Si2S (Pmmn, #59) by ML-r2SCAN → enthalpy of formation -0.22 eV/atom